Calculated results with some random noise added

approximate HSE06 predicts that F on O's site next to N on O's site in monoclinic ZrO2 in P21/c has a pairing energy ((F_O-N_O)^{3+} from F_O^{1+} + N_O^{2+}, isolated defects minus complex) of -0.79 eV.
approximate HSE06 predicts that the Mg-F pair (Mg_Si–F_i) in 4H-carborundum has a pairing energy ((Mg_Si-F_i)^{1+} from Mg_Si^{0} + F_i^{1+}, isolated defects minus complex) of 2.28 eV.
approximate HSE06 gives Ti on Hf's site in monoclinic HfO2 in P21/c a (0/1+) charge transition level above the VBM of 0.47 eV.
approximate HSE06 predicts that Ge on Al's site next to Si on Al's site in wurtzite AlN in P63mc has a (2-/0) charge transition level above the VBM of 5.37 eV.